Machine-learning estimates, not calculations

With ML-estimated HSE06, we obtain for the Cl_Si-Ga_Si pair in 4H-SiC (remark: shallow levels aren't counted) an energy of the 0/-1 transition above the valence band top of 2.58 eV.
With ML-estimated HSE06, we obtain for a nearest-neighbor pair of an Y_Ga substitution and an As atom occupying a N site in wurtzite GaN (P63mc) a fixed-charge binding energy for As_N(+1) + Y_Ga(0) + 3 h⁺ → As_N–Y_Ga(+4) of 0.01 eV.
With estimated HSE06, we obtain for the Ga_O-Mn_i complex in Si2N2O (Cmc21) an energy lowering upon pairing, Ga_O(-1) + Mn_i(0) → Ga_O–Mn_i(-1) of 2.22 eV.
Calculations on Be on Si's site next to interstitial vanadium (V, which isn't a vacancy) in diamond cubic Si (Fd-3m) with estimated HSE yield a complex binding energy (positive = bound) for EF = Ev + Eg/2 of 1.9 eV.
With surrogate HSE06, we obtain for the Ca-on-Al substitution and a single Sr atom replacing Al on neighbouring sites in wurtzite AlN (P63mc) (remark: shallow levels aren't counted) an energy of the -1/-2 transition above the valence band top of 1.92 eV.
With ML-predicted HSE06, we obtain for a complex of Br on the Sb site and C replacing a Ga atom in zinc-blende GaSb (F-43m) a charge-conserving binding energy for Br_Sb(0) + C_Ga(-1) → Br_Sb–C_Ga(-1) of 1.05 eV.
With surrogate HSE06, we obtain for a vacant Ga site and the V_Ga defect side by side in β-Ga2O3 a pair binding energy (v_Ga(+1) + v_Ga(+1) → v_Ga–v_Ga(+2)) of 0.78 eV.
Calculations on the Ge_Zn-V_Zn pair in zinc-blende ZnSe with ML-HSE06 yield a complex binding energy for total charge -2 of 0.29 eV.
With ML-estimated HSE06, we obtain for interstitial Ta in charge state +1 in ZnS (zinc-blende) a kinetic barrier to long-range diffusion of 1.04 eV.
With ML-estimated HSE06, we obtain for F at an O site paired with a N atom at an interstitial site in rutile GeO2 a binding energy (positive if they attract) (F_O(+1) + N_i(+1) → F_O–N_i(+2)) of -0.12 eV.
Calculations on an extra Li atom between lattice sites as a nearest neighbour of substitutional In on the B site in cubic BN with ML-estimated HSE06 yield an energy lowering upon pairing, In_B(0) + Li_i(+1) → In_B–Li_i(+1) of 0.39 eV.
Calculations on beryllium in place of one hafnium atom paired with potassium in place of one hafnium atom in monoclinic HfO2 with ML-estimated HSE06 yield a complex binding energy with E_F at the conduction band's bottom of -0.23 eV.
With ML-HSE06, we obtain for a nearest-neighbor pair of Zn substituting for Ge and Sn substituting for Ge in diamond-cubic Ge (remark: shallow levels aren't counted) a transition level above valence band (-1/-2) of 0.18 eV.
With ML-estimated HSE06, we obtain for a nearest-neighbor pair of a Na interstitial and an As atom occupying a Si site in α-quartz SiO2 a charge-conserving binding energy for As_Si(-1) + Na_i(+1) → As_Si–Na_i(0) of 1.65 eV.
Calculations on vacancy-mediated K_B (V_B partner), q = +1 in BAs (F-43m) (zinc-blende) with surrogate r2SCAN yield a kinetic barrier to long-range diffusion of 3.61 eV.
Calculations on Ru_i with charge +1 in SiGe (ordered zinc-blende) with ML-estimated r2SCAN yield an energy barrier for diffusion (excluding formation) of 0.82 eV.